Estimates, from a fitted model

Table. ML-estimated Young modulus [GPa].
Zr2.07Ta2.93P3 is 280
Nb4.53Cu8.47 is 190
Mg0.3Sc0.7 is 74
Sm0.3Pr0.7 is 41
CaPbBr6 is 18
Cu0.24Ni0.76 is 200
Yb3VO7 is 170
IInO2Pb is 56
NiCu2 is 160
Ti0.8Al0.2N is 460
Ni19Pb12 is 110
Co0.11Pd1.89Zn11 is 130
AlV is 180
Hf0.06Ta0.94C0.94 is 505
Sb2.09Sc5.91O0.02 is 100
ZrHfMn2SiGe2 is 220
Ca0.02Ti0.98B1.97 is 564
Pt0.29Rh0.71 is 330
VCo is 190
Ti0.84W0.16C is 490
NbPt is 330
Ti4ZrSi4N is 290
orthorhombic Ge2B4Mo [Immm, #71] is 330
Al12Fe4Si6Ti5Tm5 is 200